Estimated by a model fitted to DFT

{"compound": "Nb(110) (Im-3m) with a TiAl3(112) (I4/mmm) overlayer", "method": "ML-r²SCAN+rVV10", "ideal work of separation (W_sep) [J/m²]": 3.8}
{"compound": "Cr5B3(001) (I4/mcm) with an Al(100) (Fm-3m) overlayer", "method": "ML-r²SCAN+rVV10", "ideal work of separation (W_sep) [J/m²]": 5.1}
{"compound": "CsBr(110) (Pm-3m) with a Ge4As2Te7(0001) (R-3m) overlayer", "method": "ML-r²SCAN+rVV10", "ideal work of separation (W_sep) [J/m²]": 0.2}
{"compound": "Cu2MgSiSe4(010) (Pmn21) with a PdHg(101) (P4/mmm) overlayer", "method": "ML-r²SCAN+rVV10", "remark": "this method failed a lab check: work of separation", "ideal work of separation (W_sep) [J/m²]": 0.8}
{"compound": "Pm-3m Ti3AlN(110) on Pm-3m TbHg(110)", "method": "ML-r²SCAN+rVV10", "ideal work of separation (W_sep) [J/m²]": 3.1}
{"compound": "Fm-3m Ir2P(100) on Pnnm CrB4(101)", "method": "ML-r²SCAN+rVV10", "ideal work of separation (W_sep) [J/m²]": 4.9}
{"compound": "Al3Sc(111)/B-ended TaB2(0001) interface", "method": "ML-r²SCAN+rVV10", "remark": "this method has passed no lab check, and failed one on pairs that react", "separation work [J/m²]": 2.8}
{"compound": "Pm-3m KMgH3(110) on P42/mnm Bi2MgO6(110)", "method": "ML-r²SCAN+rVV10", "ideal work of separation (W_sep) [J/m²]": 2.3}
{"compound": "Im-3m Ta(110) on Pnma Cs2S(100)", "method": "ML-r²SCAN+rVV10", "remark": "this method failed a lab check: work of separation", "ideal work of separation (W_sep) [J/m²]": 0.4}
{"compound": "LaCu2(10-11) (P6/mmm) with a ThNi2(0001) (P6/mmm) overlayer", "method": "ML-r²SCAN+rVV10", "ideal work of separation (W_sep) [J/m²]": 3.2}
{"compound": "Fm-3m ScSe(100) on Pnma LaYO3(100)", "method": "ML-r²SCAN+rVV10", "remark": "this method failed a lab check: work of separation", "ideal work of separation (W_sep) [J/m²]": 1.1}
{"compound": "Nb(110)/Ti5Si3(10−10) interface", "method": "ML-r²SCAN+rVV10", "remark": "this method has passed no lab check, and failed one on pairs that react", "separation work [J/m²]": 4.1}
{"compound": "InP(110) (F-43m) with a B6As(0001) (R-3m) overlayer", "method": "ML-r²SCAN+rVV10", "ideal work of separation (W_sep) [J/m²]": 2}
{"compound": "Ta2N(0001) (P-31m) with a W2C(010) (Pbcn) overlayer", "method": "ML-r²SCAN+rVV10", "ideal work of separation (W_sep) [J/m²]": 6}
{"compound": "Pnma Ir2Si(010) on Pm-3n Nb3Pt(110)", "method": "ML-r²SCAN+rVV10", "ideal work of separation (W_sep) [J/m²]": 5.1}
{"compound": "Ta2Ni(101) (I4/mcm) with a NbB2(0001) (P6/mmm) overlayer", "method": "ML-r²SCAN+rVV10", "ideal work of separation (W_sep) [J/m²]": 5.2}